Machine-learning estimates, not calculations

Calculations on migration of the silicon interstitial in polar orthorhombic hafnium oxide in Pca21 (q = +2) with surrogate HSE06 hybrid DFT yield a migration barrier of 1.9 eV.